# Predictions of a model fitted to DFT for real and hypothetical materials

Task: estimate the ML-r²SCAN+rVV10 with HSE06 band edges result for ML MoSSe (Se side down) contacted by AuAl2(111) (remark: this method failed a lab check).
Answer: Schottky barrier Φ_n 0.73 eV

Task: estimate the ML-r²SCAN+rVV10 with HSE06 band edges result for ML MoSe2 contacted by TaS2 (remark: this method failed a lab check).
Answer: Schottky barrier Φ_n 1.77 eV

Q: What does ML-r²SCAN+rVV10 with HSE06 band edges give for monolayer SnO on As(0001) (remark: this method failed a lab check)?
A: The Schottky barrier Φ_n is 2.04 eV.

Q: What does ML-r²SCAN+rVV10 with HSE06 band edges give for ML SnSe2 contacted by PtTe (remark: this method failed a lab check)?
A: The Schottky barrier Φ_n is 0.17 eV.

Q: What does ML-r²SCAN+rVV10 with HSE06 band edges give for ML HfSe2 contacted by VN(100) (remark: this method failed a lab check)?
A: The Schottky barrier Φ_n is 0.20 eV.

Task: estimate the ML-r²SCAN+rVV10 with HSE06 band edges result for monolayer GaTe on Os(10-10) (remark: this method failed a lab check).
Answer: Schottky barrier Φ_n 0.85 eV

Task: estimate the ML-r²SCAN+rVV10 with HSE06 band edges result for ML SnS contacted by Zn(0001) (remark: this method failed a lab check).
Answer: Schottky barrier Φ_n 0.89 eV

Task: estimate the ML-r²SCAN+rVV10 with HSE06 band edges result for ML GaS contacted by TiN(110) (remark: this method failed a lab check).
Answer: Schottky barrier Φ_n 0.87 eV